Every entry in this file is a machine-learned estimate of what the listed functional would return, not a calculated or measured result. Some random noise has been added.

The table lists the ML-HSE06 pair binding energy (neutral pair from neutral constituents, > 0 is attractive) for Bi on B's site next to F on As's site in cubic BAs (F-43m) as 3.6 eV.
As for hydrogen on the oxygen site neighboring a hydrogen interstitial in orthorhombic hafnia (HfO₂) (Pca2₁), the Eb (positive means attraction) for neutral pair from neutral constituents with ML-HSE06 comes out at 2.2 eV.
The ML-HSE06 result for the neutral-state binding energy of Ga occupying one Mo site immediately neighbouring a single Se atom replacing S in MoS2 monolayer is about 0.6 eV.
The ML-HSE06 result for the E_bind (neutral pair from neutral constituents, positive = bound) of a pair made of a fluorine interstitial defect and niobium replacing yttrium in cubic yttria (Ia-3) is 4.6 eV.
Note that the ML-HSE06 binding energy (neutral pair relative to its separate neutral parts, positive if bound) for Ni at a site normally held by Mo and substitutional B on the Mo site in adjacent positions in the MoSe2 monolayer lattice is about 1.6 eV.
Within ML-HSE06, the binding energy (energy cost of separating the pair) for neutral defects for La on In's site next to Se on O's site in bixbyite In2O3 (Ia-3) comes to about 0.0 eV.
In this work, the binding energy of the complex (neutral pair from neutral constituents, positive = bound) for a defect pair of a Ba-for-Sr substitution and Cu in an interstitial position in tetragonal TiSrO3 (I4/mcm) at the ML-HSE06 level is about 0.6 eV.
At the ML-HSE06 level, the E_bind for neutral pair from neutral constituents (energy cost of separating the pair) for Au on Al's site next to Se on As's site in zinc-blende AlAs (F-43m) is 2.1 eV.
The binding energy (neutral pair from neutral constituents, isolated defects minus complex) for the carbon-germanium pair (C_i–Ge_Mo) in 2H-molybdenum(IV) sulfide (P6_3/mmc, no. 194), according to ML-HSE06, is 2.4 eV.
Q: What is the ML-HSE06 binding energy (positive if they attract) (between neutral defects) for a defect pair of a Pd interstitial and an Al interstitial (Pdᵢ–Alᵢ) in MgO? A: 3.5 eV.
